Sample: LaAg0.9Pt0.1Si2. Known ML-estimated highest zone-center phonon frequency: 49.5 meV.
props['RuNiS3']['ML-estimated highest phonon frequency'] = '390 cm⁻¹'
The reference value for the ML-estimated highest Γ-point phonon frequency of Cl3Tl is 286 cm⁻¹.
# ML-estimated highest Γ-point phonon frequency of Al2Br8Eu: 348 cm⁻¹